Learned estimates of DFT results for real and hypothetical materials (not simulated directly):

[ML-HSE06 + spin-orbit coupling] InAs₁₋ₓPₓ (x = 0.4375)–indium antimonide heterointerface, coherently strained to (001)-oriented In₀.₆₈₇₅Ga₀.₃₁₂₅Sb (remark: this method failed a lab check): hole barrier from the first layer into the second = -0.47 eV
[ML-r2SCAN+rVV10] K₁₀MnGa₃Al₆O₂₀(OH)₄ (P1): formation energy = -2.29 eV per atom
[ML-r2SCAN with HSE06's shift] amorphous La79Hf21 oxide (remark: a learned potential made the glass; this method failed a lab check): estimated Tauc gap = 5.10 eV
[ML-HSE06 + spin-orbit coupling] InAs₁₋ₓPₓ (x = 0.4375)–InₓAl₁₋ₓAs (x = 0.0625) heterointerface, coherently strained to (110)-oriented InP (remark: this method failed a lab check): electron barrier from the first layer into the second = 0.69 eV
[ML-DFT (r2SCAN)] Mg₂Mn₃Si (R3̄m): estimated band gap = 0.00 eV
[ML-DFT (r2SCAN)] Rb₃TlS₂ (R3̄c), temperature: 300: mean lattice thermal conductivity with one isotope of each element at 300 K by the Boltzmann equation in r2SCAN = 0.55 W/(m K)
[ML-r2SCAN with hybrid band edges] amorphous Ti0.8Sr0.2O1.8 on GaP (remark: a learned potential made the glass; this method failed a lab check): electron barrier = 0.38 eV
[ML-DFT (PBEsol)] Ni₅Co₂Cu (P4/mmm), (001) facet: work function = 4.75 eV